Estimates, from a fitted model

# ML-estimated Debye temperature Θ_D [K]; ML-estimated Young modulus [GPa]
EuOs4P12 is 466 246
NdNi2Se2 is 262 97
SmVGe3 is 348 167
Co1.25Ge0.8B0.2 is 413 211
KLu7Se11 is 198 62
cubic La0.0273Ce0.8827Fe4Sb11.97 (No. 204) is 303 141
Cd2GeS4 is 236 49.1
Ba4AlAgSn3 is 188 48.2
Zn2Si is 413 125
LaN4P12 is 413 91
GdCuHgTe3 is 157 47.7
Ce0.75Gd0.25 is 136 36.8
In5N3 is 286 114
La5AgSn3 is 180 65
La3Cd6Si3Mo5Pd6 is 256 127
hexagonal LuGe0.98Si0.02Au (No. 186) is 248 120
cubic CdGa3N (No. 221) is 282 103
Mn2Fe2O7 is 591 227
NdTiFe11 is 380 166
ZrSb is 300 140
tetragonal KCo2Te2 (No. 139) is 176 37.8
Nd14Ga9Si9Ni4Rh3 is 299 115
Sr2CuSe0.23W0.77O6 is 367 144
NV2 is 675 359
H2Ti2Sb2O is 239 67
Na0.79Ca0.21Cu3Ru4O12 is 532 211
NbFe1.23Se2.4Te0.6 is 213 62
Bi2RhAu is 158 83
BiCu3Re4O12 is 404 203
AlNi3N is 377 193
orthorhombic LuNi0.646Co0.034Si3.13 (No. 65) is 475 193
DyPPt is 266 146